Estimates for ideal, clean interfaces

compound; functional; work of separation [J/m²]
film of SrHg(111) [Pm-3m] on Co(0001) [P6_3/mmc]; estimated r²SCAN+rVV10; 2.1